According to ML-r²SCAN, the (100) surface plane of orthorhombic Ag2TeSeS2 [Cmc21, no. 36] has a surface energy of 0.15 J/m2.
According to ML-r²SCAN, the (010) surface plane of monoclinic lithium tungsten oxide Li2W2O7 [C2/c, no. 15] has a surface energy of 0.33 J/m2.
At the ML-r²SCAN level, the (101) surface plane of monoclinic ordered Ta0.5Nb0.5Fe [C2/m, no. 12] shows a surface energy of 2.60 J/m2.
According to ML-r²SCAN, the (11-20) surface plane of rhombohedral tin gallium niobium oxide Sn2GaNbO6 [R3, no. 146] has a surface energy of 0.67 J/m2.